# Neural-network predictions for real and hypothetical materials

PdPt₆Sn [P4/mmm, No. 123] by ML-r2SCAN -> transverse sound speed 1.7 km/s